Machine-learning estimates, not calculations

Task: estimate the estimated HSE06 result for a complex of a vacancy on the O sublattice and interstitial Fe at nearest-neighbour separation in monoclinic HfO2 (P21/c) (remark: shallow levels aren't counted).
Answer: transition level above valence band (-1/-2) 5.27 eV

Q: What does ML-estimated HSE06 give for a single Nb atom replacing Ga with an interstitial H atom as its nearest neighbour in wurtzite GaN (remark: shallow levels aren't counted)?
A: The thermodynamic charge transition level (+3/+1) from the valence band is 1.54 eV.

Task: estimate the ML-HSE06 result for a nearest-neighbor pair of Na replacing a Si atom and N in place of one O atom in α-quartz SiO2.
Answer: binding energy with pair and constituents neutral 3.61 eV

Q: What does ML-r2SCAN give for migration of interstitial magnesium in ZrO2 (P42/nmc) (tetragonal, charge +2)?
A: The diffusion barrier is 2.06 eV.

Task: estimate the ML-HSE06 result for Sb on the Sc sublattice next to W at a site normally held by Sc in bixbyite Sc2O3 (remark: shallow levels aren't counted).
Answer: ε(+1/0) above the valence band maximum 4.62 eV

Q: What does surrogate HSE06 give for the nearest-neighbour configuration of the F interstitial and the O_i defect in bixbyite In2O3 (Ia-3)?
A: The binding energy of the pair in charge state -1 is 0.24 eV.

Task: estimate the ML-predicted HSE06 result for Ag at a site normally held by Si and an extra N atom between lattice sites on neighbouring sites in silicon.
Answer: energy released by the reaction Ag_Si(-1) + N_i(0) → Ag_Si–N_i(-1) 1.47 eV

Task: estimate the ML-predicted HSE06 result for Na substituting for Hf immediately neighbouring Ga at a site normally held by Hf in Hf0.5Zr0.5O2 in hafnia's polar orthorhombic form, with Hf and Zr in alternate (001) planes (remark: shallow levels aren't counted).
Answer: -1/-2 level relative to the VBM 1.29 eV